Estimated by a model fitted to DFT

Yb(111) deposited on MgTe(10$\bar{1}$0) by estimated r2SCAN+rVV10 (remark: this method failed a lab check: work of separation) -> interfacial work of separation 0.9 J m-2
Ti$_3$Al(20$\bar{2}$1) deposited on Na(110) by estimated r2SCAN+rVV10 -> interfacial work of separation 1.2 J m-2
ZrSi(111) deposited on Cu(111) by estimated r2SCAN+rVV10 -> interfacial work of separation 2.8 J m-2
ZrSi$_2$(001) deposited on Ag(100) by estimated r2SCAN+rVV10 -> interfacial work of separation 2.1 J m-2